Output of a DFT surrogate for materials that may not exist:

Crystal & Symmetry & Functional & Atomization energy per atom [eV per atom] \\
\hline
Sr₃P₄ & Fdd2 & ML-r2SCAN+rVV10 & 4.01 \\
Ac₃KGeTe₃ & I4₁32 & ML-r2SCAN meta-GGA & 4.34 \\
Sn₃Mg₂O₈ & P6₃mc & ML-r2SCAN meta-GGA & 4.92 \\
Cu₂Ca₇ & Fmm2 & ML-r2SCAN meta-GGA & 2.50 \\
Al₇Ni₂Ta₂ & R-3m & ML-r2SCAN meta-GGA & 4.99 \\
CoNiAgS₄ & Imma & ML-r2SCAN meta-GGA & 3.79 \\
H₄AgOBr & I4mm & ML-r2SCAN+rVV10 & 3.08 \\
Ca3Nb2Zn2InTe8As & Pm-3m & ML-r2SCAN+rVV10 & 3.65 \\
In4Al23 & P63/mmc & ML-r2SCAN meta-GGA & 3.29 \\
Cu2GaSeTe2 & Cc & ML-r2SCAN meta-GGA & 3.27 \\
Mo₁₅Pb₃Te₁₉ & P2₁/m & ML-r2SCAN meta-GGA & 4.01 \\
Cu₄MnSc & F-43m & ML-r2SCAN meta-GGA & 3.97 \\
Sr₃C & P2₁/c & ML-r2SCAN meta-GGA & 3.18 \\
Ta₃AuN₆ & I4₁/amd & ML-r2SCAN meta-GGA & 6.23 \\
Cs2CeBr4Cl2 & C2/m & ML-r2SCAN+rVV10 & 3.75 \\
Sn₂SbTe₂ & R-3m & ML-r2SCAN+rVV10 & 3.06 \\